Calculated results with some random noise added

Task: estimate the approximate HSE06 result for the O monovacancy adjacent to La substituting for Hf in HfO2 (space group Pca21).
Answer: binding energy when E_F lies at the conduction band's bottom 0.62 eV